Within ML-r2SCAN with HSE06 band edges, a V2AlC/diamond(001) Schottky junction (remark: this method failed a lab check) is found to have an n-type Schottky barrier height of 3.90 eV.